{"formula": "LiYF4 (112) with an Os (0001) overlayer", "xc": "ML-r2SCAN+rVV10 with HSE06 band edges", "electron Schottky barrier [eV]": 4.47}
{"formula": "amorphous La83Ti17 oxide", "xc": "ML-r2SCAN+rVV10", "remark": "a learned potential made the glass", "density [g/cm^3]": 5.95}
{"formula": "β-Al0.25In0.5Ga1.25O3/β-AlIn0.5Ga0.5O3 on β-Al0.5In0.5GaO3(001)", "xc": "an ML model of a dielectric-dependent hybrid + SOC", "remark": "this method failed a lab check", "CBO (β-AlIn0.5Ga0.5O3 − β-Al0.25In0.5Ga1.25O3) [eV]": 0.29}
{"formula": "Ca5Sc2O8", "sg": "C2/m", "xc": "ML-r²SCAN", "CBM effective mass [m0]": 0.89}
{"formula": "Sm4Re3Al5", "sg": "C2221", "case": "(010) surface", "xc": "ML-GGA-PBEsol", "work function [eV]": 3.81}
{"formula": "amorphous Mg42Al30Si28 oxide", "xc": "ML-r²SCAN", "remark": "a learned potential made the glass", "predicted bandgap energy with band tails included [eV]": 4.09}
{"formula": "Sr4ZnO5", "sg": "P-3m1", "xc": "ML-r²SCAN", "shear modulus of elasticity [GPa]": 44.2}
{"formula": "Ir2Mg2Zn", "sg": "I4/mmm", "xc": "ML-r2SCAN+rVV10", "predicted E_g [eV]": 0.00}
{"formula": "RbKBaYS3I", "sg": "P21/m", "xc": "ML-r²SCAN", "formation energy per atom [eV/atom]": -2.03}
{"formula": "W5Ge3", "sg": "I4/mcm", "xc": "ML-r2SCAN, quasi-harmonic to first order", "mean linear thermal expansion coefficient at room temperature from r2SCAN [×10⁻⁶ K⁻¹]": 8.5}
{"formula": "BaCa3Ga2Nb2O12", "sg": "P4/nmm", "xc": "ML-r²SCAN", "bulk modulus [GPa]": 177}
{"formula": "MnGa5", "sg": "P-62m", "case": "(10-10) slab", "xc": "ML-r²SCAN", "DFT-r2SCAN adsorption energy of atomic fluorine [eV]": -0.90}
{"formula": "AlAs (110)/Cu2SiSe3 (010) heterointerface, coincidence cell 2", "xc": "ML-r2SCAN+rVV10 with HSE06 band edges", "VBO (AlAs − Cu2SiSe3) [eV]": -0.47}
{"formula": "interface of β-AlGaO3 with β-Al0.5In0.5GaO3 grown on β-AlIn0.25Ga0.75O3(010)", "xc": "an ML model of a dielectric-dependent hybrid + SOC", "remark": "this method failed a lab check", "CBO (β-Al0.5In0.5GaO3 − β-AlGaO3) [eV]": -1.25}
{"formula": "silicon yttrium boron oxide glass (Si0.46Y0.3B0.24O1.73)", "xc": "ML-r2SCAN+rVV10", "remark": "a learned potential made the glass", "density [g/cm^3]": 3.25}
{"formula": "RbCuNpSe3", "sg": "Cmcm", "xc": "ML-HSE", "high-frequency dielectric constant": 6.07}